Surrogate-model predictions

We ran estimated r²SCAN+rVV10 on Fm-3m Ni(111) on Fm-3m LaP(100) (remark: this method failed a lab check: work of separation) and found that its W_sep is 2.51 J/m^2.
We ran estimated r²SCAN+rVV10 on P63/mmc MoTe2(0001) on Fm-3m Tl2PtCl6(111) and found that its W_sep is 0.36 J/m^2.
We ran estimated r²SCAN+rVV10 on Fm-3m NbC(100) on P63/mmc Re(10-10) and found that its W_sep is 3.68 J/m^2.
When a face-centered cubic Pt(111)/hexagonal Re(101̄0) junction is calculated with estimated r²SCAN+rVV10, the W_sep is 5.48 J/m^2.
When a hexagonal NbSe₂(0001)/AlB2-type YbSi₂(112̄0) junction is calculated with estimated r²SCAN+rVV10, the W_sep is 0.94 J/m^2.
When TaN-ended ε-Fe2N-structured Ta₂N(101̄1) with an Au(111) overlayer is calculated with estimated r²SCAN+rVV10 (remark: this method has passed no lab check, and failed one on pairs that react), the W_sep is 2.54 J/m^2.
We ran estimated r²SCAN+rVV10 on a hexagonal Ru(0001)/MgCu2-type ZrW₂(100) junction and found that its W_sep is 5.14 J/m^2.
We ran estimated r²SCAN+rVV10 on B-ended CuAl2-structured W₂B(001) with a Ru(0001) overlayer (remark: this method has passed no lab check, and failed one on pairs that react) and found that its W_sep is 4.98 J/m^2.